Estimates, from a fitted model

# ML-estimated atomic volume [Å³]; ML-estimated formation energy [eV/atom]
Tm3Si4Pd4, 17.09 -1.0
Bi₂IrLi (No. 225), 21.2 -0.25
Sr₀.₉₄Mn₀.₀₆Ca₄Se₅, 26.7 -2.3
Na₂P₇H₂₇Se₉, 15.18 -0.18
La₂Fe₅Sn, 18.92 -0.21
AgLuSe₃Sr, 24.8 -1.7
RbCu₅As₃O₁₃, 12.76 -1.3
Cs2LiInF6, 17.31 -3.0
Eu₂SrO₄, 15.31 -3.3
Nd₃SrLiMnO₈, 12.60 -3.1
NbNi₂Ge (No. 225), 13.12 -0.42
TlZnAs₃S₆, 24.0 -0.35
Ba₃HfSi₂O₉, 15.18 -3.5
Li₂Ca₅Ga₇, 22.5 -0.46
RbNa₄O₃N₂H₄Br, 15.46 -1.2
Mg2Be3Ag2F12, 11.81 -3.1
Ho₆Ti₂Fe₃S₂O₂₂, 12.28 -2.9
Ba₃NiP₂O₉, 13.90 -2.9
Li₁₇Eu₃Ge₆, 18.23 -0.48
CaMg₃TiN₄, 12.76 -1.2
CsYbSiSe4 (P212121), 29.7 -1.4
CsVO₂F₂, 17.89 -2.7
Ba2ScCoAsO3, 18.05 -2.5
Sn2Te4Cl2O11, 16.53 -1.3
Ni₂Te₃Pt₉P₇, 16.93 -0.48
AlH₃NF₃, 8.27 -2.2
K₂MoC₂S₅O₄, 20.6 -1.1
Cu₆SnMoSe₈, 22.0 -0.34
Sr3DyGa6H8, 14.78 -0.46
La3TlS6 (P21/m), 25.5 -2.0
NaMn₆Ta₃H₄₂Cr₂O₃₈, 8.71 -1.5
Eu₂MnSi₁.₉Ge₀.₁O₇, 14.26 -3.1